RbAuUTeSe2 in Cmcm; ML-r2SCAN+rVV10 shifted to the HSE06 gap; E_onset (direct absorption, α = 10/μm) 2.28 eV
NaCeTiO4 in P4/nmm; ML-r2SCAN+U shifted to the HSE06 gap; E_onset (direct absorption, α = 10/μm) 4.00 eV
SrCuPdF6 in P-31c; ML-r2SCAN shifted to the HSE06 gap; E_onset (direct absorption, α = 10/μm) 5.42 eV
Cs2NaFe3F12 in R-3m; ML-r2SCAN+U shifted to the HSE06 gap; E_onset (direct absorption, α = 10/μm) 5.73 eV